Rough figures, taken from calculations and perturbed at random

- monoclinic HfO2, Ba on Hf's site next to C on O's site: approximate HSE06 binding energy (positive if they attract) (Fermi level at mid-gap) 3.21 eV